ML estimates (not calculations)

ZrNiRhZn in #216 by ML-r²SCAN → interband imaginary permittivity ε″ at 5 eV 10
U<sub>5</sub>Re<sub>3</sub>N<sub>8</sub> in #127 by ML-r²SCAN → interband imaginary permittivity ε″ at 5 eV 9
NbLaGe in #189 by ML-r²SCAN → interband imaginary permittivity ε″ at 5 eV 9
Mg<sub>4</sub>Sc<sub>3</sub>TaAl<sub>2</sub> in #127 by ML-r²SCAN → interband imaginary permittivity ε″ at 5 eV 5.9
Mg<sub>2</sub>CuFe<sub>2</sub> in #12 by ML-r²SCAN → interband imaginary permittivity ε″ at 5 eV 4.8
CaSi<sub>4</sub>Pb<sub>2</sub> in #140 by ML-r²SCAN → interband imaginary permittivity ε″ at 5 eV 8.2
Mg<sub>3</sub>Pd<sub>2</sub>Au<sub>9</sub> in #71 by ML-r²SCAN → interband imaginary permittivity ε″ at 5 eV 4.7
Zr<sub>2</sub>AuGa in #123 by ML-r²SCAN → interband imaginary permittivity ε″ at 5 eV 10
CaPt in #123 by ML-r²SCAN → interband imaginary permittivity ε″ at 5 eV 5.0
SrPd<sub>14</sub>Sn in #123 by ML-r²SCAN → interband imaginary permittivity ε″ at 5 eV 5.7
BaPtZn<sub>2</sub>Al<sub>2</sub> in #164 by ML-r²SCAN → interband imaginary permittivity ε″ at 5 eV 5.8
SrSc<sub>2</sub>Ag<sub>9</sub> in #166 by ML-r²SCAN → interband imaginary permittivity ε″ at 5 eV 4.8